1. Rh₂Ta₃Se₆Cu₂ in C2/m, No. 12, (001) surface plane: ML-RPBE RPBE ΔE_ads(*H) 0.00 eV
2. LaIn₂ in I4/mmm, No. 139, (110) surface plane: ML-RPBE RPBE ΔE_ads(*H) -0.11 eV
3. Gd3Lu5O12 in P1, (001) surface: an ML model of the study of adsorption in HSE06 (starting from r²SCAN's structures) DFT-HSE06 adsorption energy of atomic hydrogen 0.17 eV
4. Sc5S4 in I4/m, (210) surface: ML-r2SCAN meta-GGA ΔE_H* (r2SCAN) -0.86 eV